According to ML-DFT (r2SCAN), monoclinic intermetallic Rh$_{4}$IrPt$_{5}$ (space group #5) has a bulk modulus B of 283 GPa. At the ML-DFT (r2SCAN) level, monoclinic silver palladium fluoride (AgPd$_{2}$F$_{6}$) (space group #12) shows a bulk modulus B of 41 GPa.